Output of a DFT surrogate for real and hypothetical materials (not calculations)

When As2PRu6 (I-42m) is calculated with ML-r2SCAN, the resistivity at 300 K is 48 μΩ cm.

We ran ML-r2SCAN+rVV10 on La12Ni6Hg (Im-3) and found that its shear modulus is 13.0 GPa.